CaV2O6 (C2/m)
functional: ML-DFT-r2SCAN
static dielectric constant: 10.3

MoNSeO7 (P21/c)
functional: ML-PBE0
static dielectric constant: 7.1

BaSi2-type strontium digermanide
functional: ML-DFT-r2SCAN
static dielectric constant: 19.8

Ni2DyMoO6 (P21/c)
functional: ML-r²SCAN+U and HSE06
static dielectric constant: 22.6

RbSb(VO4)2 (R-3)
functional: ML-DFT-r2SCAN
static dielectric constant: 7.9

Ni2ScSbO6 (R3)
functional: ML-PBEsol+U
static dielectric constant: 12.5

BeVO3 (Cmcm)
functional: ML-PBEsol+U
static dielectric constant: 7.5

CaHBO4·2H2O (Cc)
functional: ML-r²SCAN and r²SCAN+rVV10
static dielectric constant: 6.6

Ba5ScAl6IO15 (Cmcm)
functional: ML-r²SCAN+rVV10
static dielectric constant: 11.7

ZnNiP2S6 (Pc)
functional: ML-r²SCAN and r²SCAN+rVV10
static dielectric constant: 9.3

Pa4Be3Co9O24 (R3)
functional: ML-r²SCAN, with HSE06's ε∞
static dielectric constant: 15.1

Cs2Ga2O(PO4)2 (P-1)
functional: ML-DFT-r2SCAN
static dielectric constant: 6.33

Cd2DyTaO6 (P21/c)
functional: ML-r²SCANh
static dielectric constant: 41.0

Sr2CoO2I2 (Iba2)
functional: ML-r²SCAN+U and PBEsol+U
static dielectric constant: 10.6

Nd4Re2O11 (P42/n)
functional: ML-DFT-r2SCAN
static dielectric constant: 21.7

CaIn2GaRuPb2S6 (P-1)
functional: ML-r²SCAN and r²SCAN+rVV10
static dielectric constant: 31.1